Estimated by a model fitted to DFT

At the ML-predicted HSE06 hybrid DFT level, the lithium-fluorine pair (LiHf–FO) in monoclinic HfO2 in P2_1/c shows an E_bind (F_O• + Li_Hf′ ⇌ (F_O–Li_Hf)×, positive = bound) of 0.94 eV.